# Output of a DFT surrogate for known or invented materials

Calculations on GaAs0.375Sb0.625/In0.1875Ga0.8125Sb on GaSb(001) with ML-HSE06 + spin-orbit coupling (remark: this method failed a lab check) yield an Ev(GaAs0.375Sb0.625) - Ev(In0.1875Ga0.8125Sb) of -0.12 eV.
With ML-HSE06 + spin-orbit coupling, we obtain for Cd0.625Zn0.375Se/GaSb0.4375As0.5625, strained to InP (001) (remark: this method failed a lab check) an Ev(Zn0.375Cd0.625Se) - Ev(GaAs0.5625Sb0.4375) of -1.19 eV.
With ML-HSE06 + spin-orbit coupling, we obtain for Si0.5625Ge0.4375/Si0.59375Ge0.40625 on Si(001) (remark: this method failed a lab check) an Ev(Si0.5625Ge0.4375) - Ev(Si0.59375Ge0.40625) of 0.03 eV.
With ML-HSE06 + spin-orbit coupling, we obtain for Ga0.0625In0.9375As/Al0.25In0.75As, strained to InP (001) (remark: this method failed a lab check) an Ev(In0.9375Ga0.0625As) - Ev(In0.75Al0.25As) of 0.19 eV.
With ML-HSE06 + spin-orbit coupling, we obtain for AlP0.1875As0.8125/Ga0.375Al0.625As, strained to GaAs (001) (remark: this method failed a lab check) an Ev(AlAs0.8125P0.1875) - Ev(Al0.625Ga0.375As) of -0.30 eV.
Calculations on Ga0.8125Al0.1875As/In0.375Al0.625As0.75Sb0.25, strained to GaAs (001) with ML-HSE06 + spin-orbit coupling (remark: this method failed a lab check) yield an Ev(Al0.1875Ga0.8125As) - Ev(In0.375Al0.625As0.75Sb0.25) of -0.37 eV.
With ML-HSE06 + spin-orbit coupling, we obtain for Ge/Ge0.4375Si0.5625, strained to Si0.28125Ge0.71875 (001) (remark: this method failed a lab check) an Ev(Ge) - Ev(Si0.5625Ge0.4375) of 0.46 eV.
Calculations on Al0.6875In0.3125As/Ga0.5In0.5P, strained to InP (001) with ML-HSE06 + spin-orbit coupling (remark: this method failed a lab check) yield an Ev(In0.3125Al0.6875As) - Ev(In0.5Ga0.5P) of -0.04 eV.
Calculations on AlSb0.4375As0.5625/AlSb, strained to Si0.25Ge0.75 (001) with ML-HSE06 + spin-orbit coupling (remark: this method failed a lab check) yield an Ev(AlAs0.5625Sb0.4375) - Ev(AlSb) of -0.57 eV.
With ML-HSE06 + spin-orbit coupling, we obtain for AlAs0.5625P0.4375/MgS0.875Te0.125 on In0.25Al0.75As(001) (remark: this method failed a lab check) an Ev(AlAs0.5625P0.4375) - Ev(MgS0.875Te0.125) of 1.14 eV.
With ML-HSE06 + spin-orbit coupling, we obtain for GaAs/MgTe0.5625S0.4375, strained to InP (110) (remark: this method failed a lab check) an Ev(GaAs) - Ev(MgS0.4375Te0.5625) of 0.96 eV.
With ML-HSE06 + spin-orbit coupling, we obtain for Cd0.8125Mg0.1875S0.0625Te0.9375/MgTe, strained to CdTe (001) (remark: this method failed a lab check) an Ev(Cd0.8125Mg0.1875S0.0625Te0.9375) - Ev(MgTe) of 0.53 eV.
With ML-HSE06 + spin-orbit coupling, we obtain for Cd0.6875Hg0.3125S/Al0.9375Ga0.0625As0.625Sb0.375, strained to In0.75Al0.25As (110) (remark: this method failed a lab check) an Ev(Hg0.3125Cd0.6875S) - Ev(Al0.9375Ga0.0625As0.625Sb0.375) of -1.13 eV.
Calculations on Al0.125Ga0.875As0.9375P0.0625/In0.375Ga0.625P on GaAs(001) with ML-HSE06 + spin-orbit coupling (remark: this method failed a lab check) yield an Ev(Al0.125Ga0.875As0.9375P0.0625) - Ev(In0.375Ga0.625P) of 0.34 eV.
Calculations on Al0.375Ga0.625P/GaAs0.5P0.5 on GaAs(001) with ML-HSE06 + spin-orbit coupling (remark: this method failed a lab check) yield an Ev(Al0.375Ga0.625P) - Ev(GaAs0.5P0.5) of -0.37 eV.
Calculations on Al0.875In0.125As/In0.75Al0.125Ga0.125As, strained to GaSb (110) with ML-HSE06 + spin-orbit coupling (remark: this method failed a lab check) yield an Ev(In0.125Al0.875As) - Ev(In0.75Al0.125Ga0.125As) of -0.18 eV.
With ML-HSE06 + spin-orbit coupling, we obtain for Ga0.5In0.5As/Ga0.625In0.375Sb, strained to InAs (001) (remark: this method failed a lab check) an Ev(In0.5Ga0.5As) - Ev(In0.375Ga0.625Sb) of -0.58 eV.
With ML-HSE06 + spin-orbit coupling, we obtain for AlSb0.375As0.625/ZnTe0.1875Se0.8125, strained to InP (001) (remark: this method failed a lab check) an Ev(AlAs0.625Sb0.375) - Ev(ZnSe0.8125Te0.1875) of 0.57 eV.
With ML-HSE06 + spin-orbit coupling, we obtain for Cd0.625Zn0.375Se/In0.0625Al0.4375Ga0.5As, strained to InP (001) (remark: this method failed a lab check) an Ev(Zn0.375Cd0.625Se) - Ev(In0.0625Al0.4375Ga0.5As) of -0.74 eV.
Calculations on In0.1875Al0.8125Sb/In0.375Ga0.625As0.8125Sb0.1875 on InAs(001) with ML-HSE06 + spin-orbit coupling (remark: this method failed a lab check) yield an Ev(In0.1875Al0.8125Sb) - Ev(In0.375Ga0.625As0.8125Sb0.1875) of 0.03 eV.
Calculations on Ga0.8125Al0.1875P/Al0.9375In0.0625As, strained to In0.1875Al0.8125P (001) with ML-HSE06 + spin-orbit coupling (remark: this method failed a lab check) yield an Ev(Al0.1875Ga0.8125P) - Ev(In0.0625Al0.9375As) of -0.12 eV.
Calculations on AlP0.1875As0.8125/Ge, strained to InP (110) with ML-HSE06 + spin-orbit coupling (remark: this method failed a lab check) yield an Ev(AlAs0.8125P0.1875) - Ev(Ge) of -1.17 eV.
Calculations on Ga0.0625Al0.9375As/Zn0.6875Hg0.3125S, strained to Si0.25Ge0.75 (001) with ML-HSE06 + spin-orbit coupling (remark: this method failed a lab check) yield an Ev(Al0.9375Ga0.0625As) - Ev(Hg0.3125Zn0.6875S) of 0.71 eV.
With ML-HSE06 + spin-orbit coupling, we obtain for GaP0.9375As0.0625/Ga0.625Al0.375P, strained to Al0.375Ga0.625P (001) (remark: this method failed a lab check) an Ev(GaAs0.0625P0.9375) - Ev(Al0.375Ga0.625P) of 0.28 eV.
With ML-HSE06 + spin-orbit coupling, we obtain for Ga0.6875Al0.3125Sb/GaSb, strained to InAs (001) (remark: this method failed a lab check) an Ev(Al0.3125Ga0.6875Sb) - Ev(GaSb) of -0.14 eV.
Calculations on Ga0.5In0.5As/Al0.6875Ga0.3125As0.6875Sb0.3125, strained to InP (001) with ML-HSE06 + spin-orbit coupling (remark: this method failed a lab check) yield an Ev(In0.5Ga0.5As) - Ev(Al0.6875Ga0.3125As0.6875Sb0.3125) of -0.01 eV.
With ML-HSE06 + spin-orbit coupling, we obtain for Ga0.5625In0.4375P/In0.25Al0.375Ga0.375As, strained to GaAs (001) (remark: this method failed a lab check) an Ev(In0.4375Ga0.5625P) - Ev(In0.25Al0.375Ga0.375As) of -0.37 eV.
With ML-HSE06 + spin-orbit coupling, we obtain for Si/Si0.59375Ge0.3125Sn0.09375, strained to Ge (110) (remark: this method failed a lab check) an Ev(Si) - Ev(Si0.59375Ge0.3125Sn0.09375) of -0.26 eV.
Calculations on Ge0.125Si0.875/In0.6875Al0.0625Ga0.25As0.375P0.625, strained to Si0.25Ge0.75 (001) with ML-HSE06 + spin-orbit coupling (remark: this method failed a lab check) yield an Ev(Si0.875Ge0.125) - Ev(In0.6875Al0.0625Ga0.25As0.375P0.625) of 0.01 eV.
With ML-HSE06 + spin-orbit coupling, we obtain for Ga0.25In0.75As/Al0.0625Ga0.9375As0.9375P0.0625, strained to GaAs (001) (remark: this method failed a lab check) an Ev(In0.75Ga0.25As) - Ev(Al0.0625Ga0.9375As0.9375P0.0625) of 0.33 eV.
Calculations on Ga0.8125Al0.1875Sb/CdSe, strained to GaSb (001) with ML-HSE06 + spin-orbit coupling (remark: this method failed a lab check) yield an Ev(Al0.1875Ga0.8125Sb) - Ev(CdSe) of 1.38 eV.
With ML-HSE06 + spin-orbit coupling, we obtain for InSb0.5625P0.4375/AlSb0.875As0.125, strained to InAs (001) (remark: this method failed a lab check) an Ev(InP0.4375Sb0.5625) - Ev(AlAs0.125Sb0.875) of 0.28 eV.